ML estimates for materials that may not exist (not calculations)

Compound & Symmetry & Case & Functional & Remark & Result \\
\hline
SrLaY$_{4}$Si$_{6}$Rh$_{8}$ & Pm & strontium–silicon anti-site defect pair, charge: 0 & ML-r²SCAN & - & energy to exchange two nearby atoms 3.18 eV \\
PtIrNi$_{2}$Cu$_{2}$Zn$_{2}$ & I$\bar{4}$m2 & - & ML-r²SCAN & - & predicted band gap 0.00 eV \\
amorphous Zn-B-O-N (cation ratio Zn:B = 87:13, N/(N+O) = 0.51) & - & - & ML-r²SCAN & a learned potential made the glass & static dielectric constant 12.9 \\
W$_{3}$Nb intermetallic & Fm$\bar{3}$m & (331) facet & ML-r²SCAN & - & work function 4.30 eV \\
copper (110)–titanium trisulfide monolayer interface & - & - & ML-r2SCAN+rVV10 with HSE06 band edges & this method failed a lab check & electron barrier 0.20 eV \\
Zn$_{4}$Se$_{3}$S & R3m & - & ML-r2SCAN+rVV10 & - & formation energy -0.86 eV/atom \\
PtCdVO4 & Cmcm & (112) surface & ML-r2SCAN+U+rVV10 & - & surface energy 0.99 J/m2 \\
Tl$_{4}$SiTe$_{4}$ & Cc & - & ML-HSE06 & - & electronic permittivity 10.7 \\
rubidium mercury titanium sulfide RbHgTiS3 & Pnma & (011) slab & ML-r²SCAN & - & surface energy 0.28 J/m2 \\
cesium tin(IV) bromide & I4/m & - & ML-r2SCAN+rVV10 & - & electron effective mass 0.50 m_e \\
amorphous Sn–Zr–Se (40 at.% Sn, 9 at.% Zr and 51 at.% Se) & - & - & ML-r²SCAN & a learned potential made the glass & static dielectric constant 29.0 \\
ScBi$_{2}$BO$_{6}$ & R3 & T/K = 300 & ML-r²SCAN & - & isotopically pure lattice thermal conductivity 2.11 W/(m K) \\
Lu3Si5 on 3C-SiC(110) & - & - & ML-r²SCAN & - & interface energy 1.78 J/m² \\
amorphous Ge67Hf29Si4 oxynitride with 6% N & - & - & ML-r2SCAN+rVV10 & a learned potential made the glass & formation energy -2.23 eV/atom \\
amorphous Sb–Te–S (46 at.% Sb, 29 at.% Te and 25 at.% S) & - & - & ML-r2SCAN+rVV10 & a learned potential made the glass & density 5.27 g/cm³ \\
Co$_{2}$CaB$_{2}$N & I4/mmm & - & ML-HSE06 & - & predicted band gap 0.00 eV \\